Surrogate-model predictions

According to ML-estimated HSE06, the In_Hf-Nb_Hf complex in monoclinic HfO2 (remark: shallow levels aren't counted) has a transition level above valence band (+1/0) of 0.35 eV.